At the ML-DFT (r2SCAN) level, orthorhombic Ba2AuSi3 (#70) shows a plasma frequency of 1.01 eV.
At the ML-DFT (r2SCAN) level, rhombohedral Ca4Zn4Cu14NiAg3 (#148) shows a plasma frequency of 4.46 eV.
At the ML-DFT (r2SCAN) level, monoclinic LaOInAl (#12) shows a plasma frequency of 3.31 eV.
According to ML-DFT (r2SCAN), orthorhombic Ca3Tl2Ge3 (#62) has a plasma frequency of 2.01 eV.
At the ML-DFT (r2SCAN) level, Nb3Fe5P4 (Pm) shows a plasma frequency of 1.45 eV.
At the ML-DFT (r2SCAN) level, tetragonal LaSbAgGa (#121) shows a plasma frequency of 2.96 eV.
According to ML-DFT (r2SCAN), orthorhombic Mg2Te6Pt9RhSe (#38) has a plasma frequency of 2.87 eV.
At the ML-DFT (r2SCAN) level, monoclinic La8Zn2Sn (#12) shows a plasma frequency of 2.23 eV.
According to ML-r²SCAN+rVV10, orthorhombic Ba8Si3Sb3 (#62) has a plasma frequency of 0.75 eV.
At the ML-DFT (r2SCAN) level, Ca3Ga3Al (C2/m) shows a plasma frequency of 2.90 eV.
At the ML-r²SCAN, from the Fermi surface level, tetragonal Ni3Cu4Al (#139) shows a mean plasma frequency of 5.01 eV.
At the ML-r²SCAN+rVV10 level, monoclinic Ni2PaSe6 (#12) shows a plasma frequency of 1.96 eV.
According to ML-DFT (r2SCAN), hexagonal Ba4SrMg2Si2 (#186) has a plasma frequency of 1.16 eV.
According to ML-DFT (r2SCAN), monoclinic Sr2GaGe2 (#12) has a plasma frequency of 2.14 eV.
According to ML-DFT (r2SCAN), triclinic LiBe6 (#2) has a plasma frequency of 4.89 eV.
According to ML-DFT (r2SCAN), tetragonal CoNbAs (#123) has a plasma frequency of 3.45 eV.